Machine-learning estimates, not calculations

I4/mcm Ta2Si(112) on C2/c SnNb2O6(001) | surrogate r²SCAN+rVV10 (remark: this method failed a lab check: work of separation) | work of separation per unit area: 2.46 J m-2
zirconium diboride (10-11)/barium stannate (100) interface | surrogate r²SCAN+rVV10 (remark: this method failed a lab check: work of separation) | work of separation per unit area: 2.38 J m-2
P4/mmm PdHg(111) on P6/mmm MgB2(10-11) | surrogate r²SCAN+rVV10 | work of separation per unit area: 2.31 J m-2
osmium(0001)/yttrium scandate (110) interface | surrogate r²SCAN+rVV10 (remark: this method failed a lab check: work of separation) | work of separation per unit area: 1.68 J m-2
MgAl<sub>2</sub>Se<sub>4</sub>(0001)/copper indium oxide (01-12) interface | surrogate r²SCAN+rVV10 | work of separation per unit area: 0.4 J m-2
Pm-3m HfRu(110) on I41/amd Sn(110) | surrogate r²SCAN+rVV10 | work of separation per unit area: 2.57 J m-2
F-43m TiNiSn(110) on Pm-3m K3AuO(110) | surrogate r²SCAN+rVV10 | work of separation per unit area: 1.48 J m-2
lithium iodide (111)/Y<sub>3</sub>TaO<sub>7</sub>(110) interface | surrogate r²SCAN+rVV10 | work of separation per unit area: 0.96 J m-2
Nb<sub>3</sub>Pt(100)/Cr<sub>3</sub>C(011) interface | surrogate r²SCAN+rVV10 | work of separation per unit area: 5.23 J m-2
FeNi(001)/bismuth triiodide (01-12) interface | surrogate r²SCAN+rVV10 (remark: this method failed a lab check: work of separation) | work of separation per unit area: 1.46 J m-2
germanium nitride (10-10)/lead fluoride (110) interface | surrogate r²SCAN+rVV10 | work of separation per unit area: 1.3 J m-2
Ta<sub>2</sub>AlC(0001)/calcium molybdate (101) interface | surrogate r²SCAN+rVV10 (remark: this method failed a lab check: work of separation) | work of separation per unit area: 1.66 J m-2
TmIn<sub>3</sub>(111)/potassium arsenide (0001) interface | surrogate r²SCAN+rVV10 (remark: this method failed a lab check: work of separation) | work of separation per unit area: 0.63 J m-2
Fm-3m Co2MnSi(110) on Fm-3m Rh2P(100) | surrogate r²SCAN+rVV10 | work of separation per unit area: 4.5 J m-2
vanadium nitride (100)/ruthenium diphosphide (010) interface | surrogate r²SCAN+rVV10 (remark: this method failed a lab check: work of separation) | work of separation per unit area: 1.69 J m-2
ZrW<sub>2</sub>(110)/hafnium oxide (010) [Pbca] interface | surrogate r²SCAN+rVV10 (remark: this method failed a lab check: work of separation) | work of separation per unit area: 2.64 J m-2